These calculated values have been blurred a little, so none is exact.

[approximate HSE06 with spin–orbit coupling] The E_seg (bulk → site) for the sulfur impurity replacing silicon at film site 2, surrounded by 4 Si atoms, in sample 18 of an amorphous Ti₀.₅₀Si₀.₅₀ contact to silicon is -1.51 eV.
The predicted grain boundary segregation free energy for thallium in molybdenum at 400 K, using approximate r2SCAN, is -1.33 eV.
System: diffusion of the Sc_{Sn}-v_{Sn} complex in rutile SnO₂ (-5 charge state) (remark: r2SCAN's barrier changed by -0.33 eV from the smaller supercell to the larger, so it may not be converged in the cell's size; The guest and the vacancy have formal charges of one sign, so they may repel, and be kept together only by the definition); functional: approximate HSE06; highest transition state energy for dopant hopping: about 2.25 eV.
At the approximate r2SCAN (Ansatz, on VASP's structure) level, the ΦBn shift for P_Si at the a-Ti₀.₃₃Si₀.₆₇/Si contact (plane 4, site 1, 4 Si neighbours, sample 3) is -0.74 eV.
